A fitted model's guesses (not simulated directly):

ML-r2SCAN shifted to the HSE06 gap gives Ag<sub>2</sub>PO<sub>3</sub>F [C2/c] an optical anisotropy Δn (589 nm) of 0.041. ML-r2SCAN+rVV10 shifted to the HSE06 gap predicts that K<sub>2</sub>HgGeTe<sub>4</sub> [I-42m] has an optical anisotropy Δn (589 nm) of 0.75. ML-r2SCAN shifted to the HSE06 gap predicts that Ca3La2UN6 [C2/m] has an optical anisotropy Δn (589 nm) of 0.209. ML-r2SCAN shifted to the HSE06 gap gives Fr<sub>2</sub>TeO<sub>2</sub>F<sub>4</sub> [C2/m] an optical anisotropy Δn (589 nm) of 0.085.